Zn₃Hf₅N₈ (011̄2) (space group R3̄m, #166) was studied in ML-r²SCAN, where its ΔE_F* (r2SCAN) equals -2.30 eV.